{"compound": "orthorhombic Zr3Ir2PdZnGa2", "space_group": "Amm2", "method": "ML-r2SCAN", "volume-normalized absorption cross section of a small nanosphere in water (700–1350 nm) [μm²/μm³]": 5.30}
{"compound": "monoclinic Sc6SiTe5", "space_group": "C2/m", "method": "ML-r2SCAN", "volume-normalized absorption cross section of a small nanosphere in water (700–1350 nm) [μm²/μm³]": 12.1}
{"compound": "tetragonal K4Cu3Br10", "space_group": "I4/mmm", "method": "ML-r2SCAN+rVV10", "volume-normalized absorption cross section of a small nanosphere in water (700–1350 nm) [μm²/μm³]": 26.7}
{"compound": "Ca8LaAu2", "space_group": "C2/m", "method": "ML-r2SCAN", "volume-normalized absorption cross section of a small nanosphere in water (700–1350 nm) [μm²/μm³]": 6.35}
{"compound": "NiVTe", "space_group": "P21/c", "method": "ML-r2SCAN", "volume-normalized absorption cross section of a small nanosphere in water (700–1350 nm) [μm²/μm³]": 3.92}
{"compound": "cubic NiNbMo2", "space_group": "Fm-3m", "method": "ML-r2SCAN", "volume-normalized absorption cross section of a small nanosphere in water (700–1350 nm) [μm²/μm³]": 3.01}
{"compound": "Nb2MoS6", "space_group": "C2/m", "method": "ML-r2SCAN+rVV10", "volume-normalized absorption cross section of a small nanosphere in water (700–1350 nm) [μm²/μm³]": 4.27}
{"compound": "BaAg2GaSn", "space_group": "P4/nmm", "method": "ML-r2SCAN", "volume-normalized absorption cross section of a small nanosphere in water (700–1350 nm) [μm²/μm³]": 5.32}
{"compound": "orthorhombic Zr3PdTe", "space_group": "Cmcm", "method": "ML-r2SCAN", "volume-normalized absorption cross section of a small nanosphere in water (700–1350 nm) [μm²/μm³]": 5.04}
{"compound": "orthorhombic Co4PtGe", "space_group": "Amm2", "method": "ML-r2SCAN", "volume-normalized absorption cross section of a small nanosphere in water (700–1350 nm) [μm²/μm³]": 4.05}
{"compound": "tetragonal GdVGe", "space_group": "P4/nmm", "method": "ML-r2SCAN", "volume-normalized absorption cross section of a small nanosphere in water (700–1350 nm) [μm²/μm³]": 4.89}
{"compound": "CoIrAlGe", "space_group": "F-43m", "method": "ML-r2SCAN", "volume-normalized absorption cross section of a small nanosphere in water (700–1350 nm) [μm²/μm³]": 7.95}
{"compound": "monoclinic La3Mn4Co2Pd12", "space_group": "P21/m", "method": "ML-r2SCAN", "volume-normalized absorption cross section of a small nanosphere in water (700–1350 nm) [μm²/μm³]": 5.07}
{"compound": "monoclinic WMoMn4", "space_group": "P2/c", "method": "ML-r2SCAN", "volume-normalized absorption cross section of a small nanosphere in water (700–1350 nm) [μm²/μm³]": 3.42}
{"compound": "orthorhombic O4HfSnN", "space_group": "Cmcm", "method": "ML-r2SCAN", "volume-normalized absorption cross section of a small nanosphere in water (700–1350 nm) [μm²/μm³]": 11.3}
{"compound": "tetragonal BaLu2Bi2O", "space_group": "P4/mmm", "method": "ML-r2SCAN+rVV10", "volume-normalized absorption cross section of a small nanosphere in water (700–1350 nm) [μm²/μm³]": 4.20}
{"compound": "rhombohedral MgHf3Ir4", "space_group": "R-3m", "method": "ML-r2SCAN", "volume-normalized absorption cross section of a small nanosphere in water (700–1350 nm) [μm²/μm³]": 7.66}
{"compound": "rhombohedral Sr2PdZn16", "space_group": "R3m", "method": "ML-r2SCAN", "volume-normalized absorption cross section of a small nanosphere in water (700–1350 nm) [μm²/μm³]": 3.22}
{"compound": "cubic MnRhGeGa", "space_group": "F-43m", "method": "ML-r2SCAN", "volume-normalized absorption cross section of a small nanosphere in water (700–1350 nm) [μm²/μm³]": 7.08}
{"compound": "tetragonal SrPtAl3", "space_group": "I4mm", "method": "ML-r2SCAN", "volume-normalized absorption cross section of a small nanosphere in water (700–1350 nm) [μm²/μm³]": 4.17}
{"compound": "triclinic Ca4InGa", "space_group": "P1", "method": "ML-r2SCAN", "volume-normalized absorption cross section of a small nanosphere in water (700–1350 nm) [μm²/μm³]": 5.20}
{"compound": "hexagonal ErOsIn", "space_group": "P-62m", "method": "ML-r2SCAN", "volume-normalized absorption cross section of a small nanosphere in water (700–1350 nm) [μm²/μm³]": 4.88}
{"compound": "tetragonal Ti3Ni12Zn", "space_group": "P4/mmm", "method": "ML-r2SCAN", "volume-normalized absorption cross section of a small nanosphere in water (700–1350 nm) [μm²/μm³]": 1.97}
{"compound": "cubic AgAu6In", "space_group": "Im-3m", "method": "ML-r2SCAN", "volume-normalized absorption cross section of a small nanosphere in water (700–1350 nm) [μm²/μm³]": 1.17}